Approximate values from a learned model for possibly hypothetical materials (not first-principles results).

* monoclinic SnCdNa2TeSeS2 (Cm, No. 8): ML-r²SCANh ε_∞ 4.88
* ZnS1−xTex (x = 0.375)/In0.4375Al0.5625As0.4375P0.5625, pseudomorphic on InP(110): ML-HSE06 with spin–orbit coupling (remark: this method failed a lab check) hole barrier from ZnS0.625Te0.375 into In0.4375Al0.5625As0.4375P0.5625 0.00 eV
* amorphous Hf45Nb32Si23 oxide: ML-r²SCAN+rVV10 (remark: a learned potential made the glass) formation energy per atom -3.23 eV per atom
* Nb in Au at 600 K: ML-r2SCAN meta-GGA grain boundary segregation free energy -0.20 eV
* CsH2S3 (P1): ML-r²SCAN+rVV10 hole eff. mass 3.16 m_e
* film of Ti3Pt5 on GaN(000-1): ML-r²SCAN with HSE06 band edges (remark: this method failed a lab check) electron injection barrier 1.12 eV
* KTaxNb1−xO3 (x = 0.75)/BaxCa1−xHfO3 (x = 0.5), pseudomorphic on SrTiO3(001): an ML model of a dielectric-dependent hybrid with spin–orbit coupling (remark: this method failed a lab check) electron barrier from KTa0.75Nb0.25O3 into Ba0.5Ca0.5HfO3 2.36 eV
* TiO2(101) (I4_1/amd)/cubic CdTe(100), coincidence cell 2: ML-r²SCAN+rVV10 (remark: this method failed a lab check) ideal work of separation (W_sep) 0.36 J m-2
* Ga-terminated 211 MAX-type Ti2GaC(0001)/Ag(111) interface: ML-r²SCAN+rVV10 (remark: this method failed a lab check) separation work 2.22 J m-2
* AlxGa1−xSb (x = 0.75)/In0.125Al0.625Ga0.25Sb, pseudomorphic on Zn0.125Cd0.875Se(001): ML-HSE06 with spin–orbit coupling (remark: this method failed a lab check) hole barrier from Al0.75Ga0.25Sb into In0.125Al0.625Ga0.25Sb -0.10 eV
* rhombohedral Fe17Ta2 (R-3m, No. 166): ML-r2SCAN meta-GGA plasma frequency 3.15 eV
* rhombohedral AgSbTe5Mo2Pb (R-3, No. 148): ML-r2SCAN meta-GGA ΔE_f -0.18 eV per atom
* triclinic NiCuInS3 (P-1, No. 2): ML-r2SCAN meta-GGA ε_∞ (r2SCAN) 12.7
* monoclinic VFeLaBaO6 (Pc, No. 7): ML-HSE06 hybrid DFT predicted VBM–CBM gap 2.30 eV
* fcc zinc metal, Ti in dilute solid solution: ML-r2SCAN meta-GGA ΔH_sol (elemental solute reference) -0.43 eV
* orthorhombic SiSbSe (Pnma, No. 62): ML-r²SCAN+rVV10 predicted VBM–CBM gap 1.21 eV